Calculated results with some random noise added

Crystal; Space group; System; Method; Remark; Result
wurtzite GaN; -; substitutional As on the N site in the first coordination shell of the C_N substitutional defect; approximate HSE06; -; charge transition level (+2/+1) below the conduction band minimum 2.93 eV
monoclinic HfO2; P21/c; substitutional Ti on the Hf sublattice beside C on the O site; approximate HSE06; -; binding energy (positive if they attract) (C_O(+2) + Ti_Hf(0) → C_O–Ti_Hf(+2)) 1.71 eV
HfZrO4; Pc; C on O's site next to W on Hf's site, an ordered alloy; approximate HSE06; some electrons of C_O–W_Hf(-4) may be the host's own; fixed-charge binding energy (q = -4) 0.37 eV